Calculated results with some random noise added

compound & symmetry & system & theory & remark & result \\
\hline
diamond cubic Si & Fd-3m & Bi at a site normally held by Si immediately neighbouring an extra Cl atom between lattice sites & approximate HSE06 & - & binding energy (positive if they attract) (Fermi level at the conduction band's bottom) 0.34 eV \\
HfZrO4 & Pc & Ta substituting for Hf in the first coordination shell of one Y atom in place of a host Hf atom, an ordered alloy & approximate HSE06 & - & neutral binding energy 4.63 eV \\
orthorhombic Si2N2O & - & interstitial Cu atoms carrying total charge +1 & approximate r2SCAN & - & migration barrier (along [0 0 1]) 0.06 eV \\
monoclinic ZrO2 & P21/c & first-neighbour pair formed by Ta occupying one Zr site and the Al_Zr substitutional defect & approximate HSE06 & the host may rearrange around Al_Zr–Ta_Zr(+2) & (+2/+1) level measured from the valence band maximum 0.18 eV \\
wurtzite AlN & - & nearest-neighbor pair of silicon substituting for aluminum and calcium replacing an aluminum atom & approximate HSE06 & - & binding energy when E_F lies at the conduction band's bottom 0.33 eV \\
zinc-blende GaAs & F-43m & complex of a vacant gallium site and an extra, interstitial hydrogen atom & approximate HSE06 & v_Ga–H_i can rearrange into a lower defect; v_Ga can rearrange into a lower defect & binding energy in the neutral charge state 2.63 eV \\
cubic Y2O3 & - & Ge substituting for Y immediately neighbouring the Y vacancy & approximate HSE06 & Ge_Y–v_Y(+2) can rearrange into a lower defect; the host may rearrange around Ge_Y–v_Y(+2); a lower state of Ge_Y–v_Y(+2) may be missing; the host may rearrange around Ge_Y–v_Y(+1) & ε(+2/+1) − E_V 0.82 eV \\
alpha-quartz SiO2 & P3221 & one B atom in place of a host Si atom adjacent to B substituting for Si & approximate HSE06 & - & binding energy of the -2 complex -1.23 eV \\